compound; space group; functional; result
AuInO3; Cmmm; ML-r2SCAN meta-GGA; r²SCAN bandgap excluding SOC 1.1 eV
CaScAl6Au17; I4/mmm; ML-r2SCAN meta-GGA; plasmonic FOM (−Re ε/Im ε) at 633 nm 1.0